Surrogate-model predictions

1. HfZrO4 [Pc], one Cr atom in an interstitial position with one Ta atom in place of a host Zr atom as its nearest neighbour, an ordered alloy: ML-estimated HSE06 energy released by the reaction Ta_Zr(-1) + Cr_i(-2) → Ta_Zr–Cr_i(-3) 0.72 eV
2. 3C-SiC, F on the C site paired with substitutional Ni on the Si sublattice: ML-predicted HSE06 equilibrium binding energy at the conduction band's bottom 2.75 eV
3. monoclinic HfO2 [P21/c], complex of substitutional Mo on the Hf site and interstitial F at nearest-neighbour separation: ML-estimated HSE06 charge-conserving binding energy for Mo_Hf(-1) + F_i(-1) → Mo_Hf–F_i(-2) -0.08 eV
4. beta-Ga2O3 [C2/m], complex of Ge substituting for Ga and interstitial Ga: ML-predicted HSE06 binding energy for E_F pinned at mid-gap -1.07 eV
5. diamond cubic Si [Fd-3m], Pd on Si's site next to interstitial vanadium (V, which isn't a vacancy): estimated HSE06 binding energy (positive if they attract) (Pd_Si(-1) + vanadium_i(+1) → Pd_Si–vanadium_i(0)) 1.47 eV
6. monoclinic ZrO2, Cl on O's site next to W on Zr's site: ML-predicted HSE06 binding energy (positive if they attract) (Cl_O(-1) + W_Zr(-1) → Cl_O–W_Zr(-2)) 1.02 eV
7. α-Al2O3, O at an interstitial site and interstitial Mn side by side: surrogate HSE06 binding energy of the complex formed via Mn_i(+1) + O_i(-2) → Mn_i–O_i(-1) 1.72 eV
8. InGaZnO4 [P2/m], Y_In-V_Ga complex, an ordered alloy: surrogate HSE06 neutral complex dissociation energy 0.19 eV
9. MgO [Fm-3m], F substituting for O next to In substituting for Mg: estimated HSE06 binding energy (positive if they attract) (F_O(+1) + In_Mg(0) + 2 e⁻ → F_O–In_Mg(-1)) 1.07 eV
10. zinc-blende InP [F-43m], single Be atom replacing In and one Li atom in place of a host In atom side by side: surrogate HSE06 binding energy associated with Be_In(-1) + Li_In(0) + h⁺ → Be_In–Li_In(0) 0.55 eV
11. cubic Y2O3, B at a site normally held by Y paired with substitutional Zn on the Y site at nearest-neighbour distance: estimated HSE06 binding energy (positive if they attract) (B_Y(0) + Zn_Y(0) → B_Y–Zn_Y(0)) 0.88 eV
12. zinc-blende SiGe [F-43m], N atom at an interstitial site beside Cd at a Si site, an ordered alloy: ML-predicted HSE06 pair binding energy at total charge -1 0.8 eV